compound & space group & system & theory & remark & result \\
\hline
Ba2In2O5 & P4/mmm & - & ML-r2SCAN & - & effective hole mass 0.85 m₀ \\
Ta$_{4}$SiB & No. 124 & vacancy-mediated B self-diffusion, path: the easiest & ML-r2SCAN on a learned potential's paths & - & migration energy barrier 3.08 eV \\
Ni$_{3}$Ge/H-terminated diamond(111) contact & - & - & ML-r2SCAN with HSE06 band edges & this method failed a lab check & n-type Schottky barrier height 4.79 eV \\
Cr in W at 750 K & - & - & ML-r2SCAN & - & ΔG$_{seg}$ at grain boundaries -0.59 eV \\
junction between β-In$_{0.25}$Ga$_{1.75}$O$_{3}$ and β-Al$_{1.5}$Ga$_{0.5}$O$_{3}$ grown on β-Ga$_{2}$O$_{3}$(−201) & - & - & an ML model of a dielectric-dependent hybrid + SOC & this method failed a lab check & ΔE$_{v}$ (β-In$_{0.25}$Ga$_{1.75}$O$_{3}$ relative to β-Al$_{1.5}$Ga$_{0.5}$O$_{3}$) 0.50 eV \\
P-6m2 WC(10-11) on Cmcm YSi(111) & - & - & ML-r2SCAN+rVV10 & this method failed a lab check & work of separation 3.17 J/m2 \\
TbH21C20N2O10 & P-1 & - & ML-r2SCAN+rVV10 & - & enthalpy of formation -0.56 eV atom⁻¹ \\
Mg$_{2}$HfSnN$_{4}$ & No. 2 & - & ML-r2SCAN & - & ε$_{s}$ 31.9 \\
AuMn3In9 & C2/m & - & ML-r2SCAN & - & enthalpy of formation -0.05 eV atom⁻¹ \\
Fm-3m BaS(100) on F-43m SiGe(110) & - & - & ML-r2SCAN+rVV10 & this method failed a lab check & work of separation 0.57 J/m2 \\
ZnAl$_{2}$S$_{4}$ & No. 82 & - & ML-r2SCAN & - & average LTC at 300 K excluding isotope scattering, from r2SCAN Boltzmann transport calculations 14.0 W/(m K) \\
Ca$_{2}$Al$_{2}$Hf$_{2}$O$_{9}$ & No. 60 & Hf-site Sc (ScHf) & ML-HSE06 & further charges may be stable & acceptor ionization energy (1-/0) 1.00 eV \\
Pm-3m HfIr$_{3}$(100)/Pa-3 RuS$_{2}$(100) & - & - & ML-r2SCAN+rVV10 with HSE06 band edges & this method failed a lab check & n-type Schottky barrier height 0.18 eV \\
Sr$_{2}$LaTaO$_{6}$ & No. 14 & (0 1 1) surface, from the bulk band edges & ML-r2SCAN & - & ionization potential (IP) 4.21 eV \\
Cs$_{3}$RbDy$_{6}$Sb$_{8}$Au$_{10}$ & No. 8 & - & ML-r2SCAN+rVV10 & - & bulk modulus 45.9 GPa \\
SrGe10P14 & P3m1 & (11-20) surface & ML-r2SCAN & - & ionization potential (IP) 5.12 eV \\